Rough figures, taken from calculations and perturbed at random

α-GaN, Li_{Ga}-Mn_{Ga} associate
functional: approximate HSE06
acceptor ionization energy (0/-): 0.84 eV

α-Al2O3, Ga_{Al}-Ge_{Al} associate
functional: approximate HSE06
remark: some electrons of Ga_Al–Ge_Al(-3) may be the host's own
(-/3-) transition level above the valence band: 7.75 eV